A fitted model's guesses

Q: What does ML-r2SCAN+rVV10 give for amorphous SiO<sub>2</sub>-K<sub>2</sub>O-ZnO (21.2 mol% K<sub>2</sub>O and 18.2 mol% ZnO, balance SiO<sub>2</sub>) (remark: a learned potential made the glass)?
A: The energy of formation ΔE<sub>f</sub> is -2.63 eV atom⁻¹.

Q: What does ML-r2SCAN+rVV10 give for amorphous Ca<sub>0.92</sub>Pb<sub>0.08</sub>O (remark: a learned potential made the glass)?
A: The energy of formation ΔE<sub>f</sub> is -2.83 eV atom⁻¹.

Q: What does ML-r2SCAN+rVV10 give for amorphous Al85Mg15 oxide (remark: a learned potential made the glass)?
A: The energy of formation ΔE<sub>f</sub> is -3.19 eV atom⁻¹.

Q: What does ML-r2SCAN+rVV10 give for amorphous Ge88Zn12 oxide (remark: a learned potential made the glass)?
A: The energy of formation ΔE<sub>f</sub> is -1.69 eV atom⁻¹.

Task: estimate the ML-r2SCAN meta-GGA result for amorphous N<sub>30</sub>Ni<sub>21</sub>Zr<sub>49</sub> (remark: a learned potential made the glass).
Answer: energy of formation ΔE<sub>f</sub> -1.05 eV atom⁻¹

Q: What does ML-r2SCAN+rVV10 give for amorphous Ge<sub>8</sub>Sb<sub>19</sub>Se<sub>73</sub> (remark: a learned potential made the glass)?
A: The energy of formation ΔE<sub>f</sub> is -0.10 eV atom⁻¹.

Q: What does ML-r2SCAN meta-GGA give for amorphous N53Ta26Hf21 (remark: a learned potential made the glass)?
A: The energy of formation ΔE<sub>f</sub> is -1.26 eV atom⁻¹.

Task: estimate the ML-r2SCAN+rVV10 result for amorphous N oxynitride with 33% N (remark: a learned potential made the glass).
Answer: energy of formation ΔE<sub>f</sub> -0.81 eV atom⁻¹

Task: estimate the ML-r2SCAN+rVV10 result for amorphous carbon-nitrogen-hydrogen (15 at.% C, 63 at.% N and 22 at.% H, 2.160 g/cm3) (remark: a learned potential made the glass).
Answer: energy of formation ΔE<sub>f</sub> -0.06 eV atom⁻¹

Q: What does ML-r2SCAN+rVV10 give for amorphous Ag<sub>5</sub>Ge<sub>24</sub>Si<sub>11</sub>Te<sub>60</sub> (remark: a learned potential made the glass)?
A: The energy of formation ΔE<sub>f</sub> is 0.06 eV atom⁻¹.

Q: What does ML-r2SCAN meta-GGA give for amorphous Ni<sub>41</sub>Ta<sub>15</sub>Ti<sub>44</sub> (remark: a learned potential made the glass)?
A: The energy of formation ΔE<sub>f</sub> is -0.18 eV atom⁻¹.

Q: What does ML-r2SCAN+rVV10 give for amorphous HfO<sub>2</sub>-Al<sub>2</sub>O<sub>3</sub>-SrO (28.2 mol% Al<sub>2</sub>O<sub>3</sub> and 11.5 mol% SrO, balance HfO<sub>2</sub>) (remark: a learned potential made the glass)?
A: The energy of formation ΔE<sub>f</sub> is -3.51 eV atom⁻¹.

Q: What does ML-r2SCAN+rVV10 give for amorphous Al60Si40 oxynitride with 43% N (remark: a learned potential made the glass)?
A: The energy of formation ΔE<sub>f</sub> is -2.24 eV atom⁻¹.

Q: What does ML-r2SCAN+rVV10 give for amorphous SnO<sub>2</sub>-SiO<sub>2</sub>-Ga<sub>2</sub>O<sub>3</sub>-In<sub>2</sub>O<sub>3</sub> (30.8 mol% SiO<sub>2</sub>, 9.5 mol% Ga<sub>2</sub>O<sub>3</sub> and 8.9 mol% In<sub>2</sub>O<sub>3</sub>, balance SnO<sub>2</sub>) (remark: a learned potential made the glass)?
A: The energy of formation ΔE<sub>f</sub> is -2.08 eV atom⁻¹.

Q: What does ML-r2SCAN+rVV10 give for amorphous Ge<sub>6</sub>Sb<sub>26</sub>Te<sub>68</sub> (remark: a learned potential made the glass)?
A: The energy of formation ΔE<sub>f</sub> is 0.03 eV atom⁻¹.

Task: estimate the ML-r2SCAN+rVV10 result for amorphous Ga<sub>40</sub>S<sub>44</sub>Te<sub>16</sub> (remark: a learned potential made the glass).
Answer: energy of formation ΔE<sub>f</sub> -0.55 eV atom⁻¹